Compound; Space group; Method; Mean electron mass [electron masses]
TiCdAg2S4; P1; ML-r2SCAN; 1.6
Sn4Mn2Cs3Te6S3; Pm; ML-r2SCAN; 0.7
B15H12O2S; P-1; ML-r²SCAN+rVV10; 7
SnIn2Se4; Cc; ML-r2SCAN; 0.5
Ga3K3Cl8; C2/c; ML-r²SCAN+rVV10; 2.1
Ta3TiCu3O11; C2221; ML-r2SCAN; 1.4
At3Cl2; P-3m1; ML-r²SCAN+rVV10; 0.6
TiHf2Na2GeO9; P-3c1; ML-r2SCAN; 3
Np2PaCs2S6; C2/m; ML-r²SCAN+rVV10; 1.1
C10H4N2O4; P21/c; ML-r²SCAN+rVV10; 5
CdGeAs2; I-42d; ML-r2SCAN; 0.05
Ba2BiTaO6; R-3m; ML-r2SCAN; 0.7